Rough figures, taken from calculations and perturbed at random.

Approximate DFT (r2SCAN) segregation energy from bulk Si for As in place of Ge or Si at the interface of Si0.5Ge0.5 on Si(001) (0.84×10¹⁴ per cm²) (remark: the alloy is an ordered stand-in): about 0.05 eV.
For Ge migration by the vacancy mechanism in InP (F-43m, zinc-blende, on In's site, paired with a vacancy of In, charge -2), the maximum saddle-point energy of jumps in which the solute moves at the approximate DFT (r2SCAN) level of theory is 2.4 eV.
Approximate hybrid DFT (HSE06) predicts the binding energy of the complex (neutral defects, energy cost of separating the pair) for As on N's site next to Sn on Ga's site in wurtzite GaN (P63mc) to be -0.13 eV.
The value we adopt for the approximate DFT (r2SCAN) E_seg (relative to bulk In0.5Ga0.5As) of As- or P-site S at the In0.5Ga0.5As-on-InP(001) interface (1.43×10¹⁴ per cm²) is -0.1 eV.
What does approximate hybrid DFT (HSE06) give for the ΔE (main interface site → interfacial interstitial site) of Cl as an interstitial at the interface of Ge on Si0.25Ge0.75(001) (1.59×10¹⁴ per cm²) (remark: another sort of site lies lower; the alloy is an ordered stand-in)? about 0.03 eV.
Using approximate hybrid DFT (HSE06), we find that the binding energy of the complex (Fermi energy at the valence band edge, energy cost of separating the pair) for Si on As's site next to interstitial H in zinc-blende GaAs (F-43m) is 0.97 eV.
Method: approximate DFT (r2SCAN); property: binding energy of the complex (Fe_Ga^{+} + Ge_Ga^{+} -> (Fe_Ga–Ge_Ga)^{2+}, energy cost of separating the pair); structure: a defect pair of iron substituting for gallium and germanium substituting for gallium in monoclinic gallium oxide; value: about -0.30 eV.
Approximate r2SCAN+rVV10 with HSE06 band edges puts the CBO (MoTe2 relative to WSi2N4) for MoTe2 on WSi2N4 at about -0.98 eV.
In approximate HSE06+SOC, the VBO (InAs0.875Sb0.125 relative to In0.1875Al0.375Ga0.4375Sb) associated with InAs0.875Sb0.125/In0.1875Al0.375Ga0.4375Sb, pseudomorphic on AlSb(001) is -0.2 eV.
If approximate r2SCAN+rVV10 with HSE06 band edges is used for 1L-PbBi2Te4/1L-In2Se3-oct, the resulting CBO (PbBi2Te4 relative to In2Se3-oct) is about 0.80 eV.
Density functional theory with approximate hybrid DFT (HSE06) puts the migration barrier in all three dimensions for Al migration by the interstitial mechanism in GaSb (F-43m, zinc-blende, charge +1) at 1.50 eV.
We consider Ca on Ga's site next to Ca on Ga's site in wurtzite GaN (P63mc), for which the approximate DFT (r2SCAN) E(d = 4.5 Å) − E(nearest pair) for q = -2 (lowest found) is about -0.2 eV.
What does approximate DFT (r2SCAN) give for the (0/−) charge transition level above the VBM of a defect pair of aluminum substituting for silicon and magnesium substituting for silicon in α-quartz silica (P3221) (remark: the host may rearrange around Al_Si–Mg_Si(0))? about 1.46 eV.
In this work, the E_seg (relative to bulk In0.5Ga0.5As) for Ga- or In-site Zn at the In0.5Ga0.5As-on-InP(001) interface (1.43×10¹⁴ per cm²) at the approximate DFT (r2SCAN) level is about 0.07 eV.
With approximate DFT (r2SCAN), the Em along [0 0 1] for vacancy-assisted diffusion of substitutional germanium on titanium sites in TiO2 (titanium dioxide) (P42/mnm, rutile, q=-4) is about 1.9 eV.
The approximate r2SCAN+rVV10 with HSE06 band edges value of the n-type SBH for the TiTe2/1L-h-BN contact is about 4.14 eV.
Modelling S_i diffusion in BN (boron nitride) (F-43m, zinc-blende, q=+2, unpaired electrons: 2) (remark: If the spin changes on the way, to 0 unpaired electrons, the barrier in r2SCAN could be as low as 4.10 eV; If the spin changes on the way, to 0 unpaired electrons, the barrier in HSE06 could be as low as 4.08 eV) with approximate DFT (r2SCAN), one finds that the migration barrier in all three dimensions is about 4.58 eV.
